Learned estimates of DFT results for materials that may not exist (not first-principles results)

We ran an ML model of the study of a defect (r²SCAN, against HSE06's band edges) on a F atom occupying an O lattice site in ScTaO4 [P2/c, monoclinic] (remark: further charges may be stable) and found that its defect formation energy (DFE) with EF at the center of the band gap, under defect-favoring growth conditions is -0.87 eV.
We ran ML-r²SCAN on crystalline Os3Ru on amorphous HfO2 (remark: a learned potential made the glass; this method failed a lab check) and found that its effective workfunction Φ_eff is 4.58 eV.
When IrSn on c-BN(001) is calculated with ML-r²SCAN with HSE06 band edges (remark: this method failed a lab check), the electron Schottky barrier is 3.61 eV.
When the Lu2O3(110) [Ia-3]/ZrGe2(021) [Cmcm] interface is calculated with ML-r²SCAN+rVV10 (remark: this method failed a lab check), the work per unit area to separate the interface into two free surfaces is 1.24 J/m2.
When CaNiSn [Imm2] is calculated with ML-r²SCAN, the ωp is 3.40 eV.
When the GaAs0.8125P0.1875/Si0.125Ge0.875 interface grown on AlP(001) is calculated with ML-HSE06 + spin-orbit coupling (remark: this method failed a lab check), the hole barrier from the first layer into the second layer is -0.63 eV.
When the (100) facet of NdSbTe [P4/nmm, tetragonal] is calculated with ML-r²SCAN+rVV10, the work function is 4.36 eV.
We ran ML-r²SCAN on melt-quenched amorphous Ge0.91Mg0.09O1.91 (remark: a learned potential made the glass) and found that its formation energy E_f is -2.15 eV per atom.
When the (111) facet of Ca2CoTaO6 [P21/c, monoclinic] is calculated with ML-RPBE, the CO adsorption energy (RPBE) is -1.08 eV.
We ran ML-r²SCAN on the (100) surface of Ba14Sc4Cu21P3Pt28 [Pm] and found that its work function is 2.65 eV.
We ran ML-r²SCAN on Be5Au on GaN(0001) and found that its interfacial energy per unit area (γ_int) is -0.71 J/m2.
We ran ML-r²SCAN+U+rVV10 on Fe2Br3F [C2/m, monoclinic] and found that its mh* is 6.7 m_0.